{"formula": "GaAsSe", "sg": "P3m1", "case": "Se on Ga's site", "xc": "ML-r2SCAN+rVV10 with HSE06 band edges", "remark": "further charges may be stable", "acceptor ionization energy (0/-) [eV]": 0.35}
{"formula": "amorphous Ni44Al28Si9B19 alloy (at.%)", "xc": "ML-r2SCAN", "remark": "a learned potential made the glass; the modulus is about 15% above a fully relaxed glass's", "elastic modulus [GPa]": 157}